This document contains no calculations or measurements, only machine-learned estimates of what each named method would give. Some random noise has been added.

For a system consisting of one Hf atom in an interstitial position at the buried interface of Mg (hcp)-covered Si(111) (remark: an idealized interface), the ML-predicted DFT-r2SCAN minimum segregation energy (interface minus semiconductor interior, at the most favourable site) is -1.35 eV.
Within the ML-predicted DFT-r2SCAN approximation, the relaxed interfacial work of separation for TiN(001)/SiO₂(001) (α-cristobalite structure) with 1.5e15 atoms/cm² of N between film and substrate (remark: not checked against measurements) takes the value about 1.09 J/m².
For an interstitial N atom at the plane of contact between C₄₉-TiSi₂ (C49) and Ge(111) (remark: an idealized interface), ML-predicted DFT-r2SCAN gives the solute segregation energy (energy with the dopant at its preferred interface site less that with it in the semiconductor) as about -2.85 eV.
System: the Sn(100)/BaO(001) (rock salt type) boundary decorated with Mn at an areal density of 13.1 nm^-2 (remark: not checked against measurements); functional: ML-predicted DFT-r2SCAN; work of separation (relaxed separated slabs minus the joined interface, per unit area, with the impurity on its preferred side): 1.58 J/m².
Property: binding energy (positive if they attract) (between neutral defects); system: a vacancy of Ge next to In on Si's site in zinc-blende SiGe (F-43m, an ordered alloy); ML-predicted DFT-HSE06 value: about 1.8 eV.
The entry for single-layer MoS₂ with the C adatom sitting right next to an adsorbed vanadium atom records the ML-predicted DFT-HSE06 pair stabilization energy (energy saved by combining two neutral defects into a neutral complex) as 3.51 eV.
The solute segregation energy (energy with the dopant at its preferred interface site less that with it in the semiconductor) obtained with ML-predicted DFT-r2SCAN for the As_Si substitutional defect where TaNi₂ meets Si(111) (remark: an idealized interface) is -0.6 eV.
